Estimated by a model fitted to DFT

ML-r2SCAN+rVV10 gives ZrTe3(001) [P21/m]/Al(100) [Fm-3m] an interfacial work of separation of 0.61 J/m2.
ML-r2SCAN+rVV10 predicts that Fm-3m SrF2(111) on I-42d AgInSe2(110) has an interfacial work of separation of 0.33 J/m2.